Machine-learning estimates, not calculations

Calculations on the Ta_Hf substitutional defect next to an extra Cu atom between lattice sites in monoclinic HfO2 in P21/c with ML-predicted HSE06 yield a binding energy (Fermi level at the host's own trapped hole's level) of -0.83 eV.